{"compound": "PrTe4Tl", "space_group": "#230", "method": "ML-r2SCAN meta-GGA", "remark": "4f levels left out", "predicted VBM–CBM gap [eV]": 0.00}
{"compound": "monolayer phosphorene on a Cr(110) electrode", "method": "ML-r2SCAN+rVV10 with HSE06 band edges", "remark": "this method failed a lab check", "Schottky barrier Φn [eV]": 0.63}
{"compound": "melt-quenched amorphous GeSiTe (atomic ratio Ge:Si:Te = 19:11:70)", "method": "ML-r2SCAN+rVV10", "remark": "a learned potential made the glass", "formation energy [eV/atom]": 0.05}
{"compound": "BaLu2O4", "space_group": "#62", "method": "ML-r2SCAN meta-GGA", "remark": "without LO-TO splitting", "top zone-centre optical mode [1/cm]": 585}
{"compound": "interface of In0.625Al0.375As0.4375P0.5625 with In0.4375Al0.5625As0.75Sb0.25, coherently strained to (001)-oriented GaSb", "method": "ML-HSE06 + SOC", "remark": "this method failed a lab check", "VBO (In0.625Al0.375As0.4375P0.5625 relative to In0.4375Al0.5625As0.75Sb0.25) [eV]": -0.21}
{"compound": "NaO27Pb7Ti9Y", "space_group": "#2", "method": "ML-HSE06 hybrid DFT", "predicted VBM–CBM gap [eV]": 2.98}
{"compound": "CPt3Te", "space_group": "#147", "method": "ML-r2SCAN+rVV10", "ΔHf [eV/atom]": 0.00}
{"compound": "AlCs2F6Tl", "space_group": "#225", "method": "ML-r2SCAN0", "static dielectric constant ε0": 9.6}
{"compound": "FGdHf7O15 (11-1) surface", "space_group": "#1", "system": "from the bulk band edges", "method": "ML-HSE06 hybrid DFT", "ionization energy [eV]": 7.72}
{"compound": "Al8Au3", "space_group": "#204", "method": "ML-r2SCAN meta-GGA", "compression modulus [GPa]": 109}
{"compound": "DySF", "space_group": "Pmmn", "method": "ML-r2SCAN+rVV10", "isotope-pure κph at T = 300 K, averaged over directions (BTE, r2SCAN) [W/m·K]": 6.4}
{"compound": "monolayer BiOCl on a Nb(110) electrode", "method": "ML-r2SCAN+rVV10 with HSE06 band edges", "remark": "this method failed a lab check", "Schottky barrier Φn [eV]": -0.45}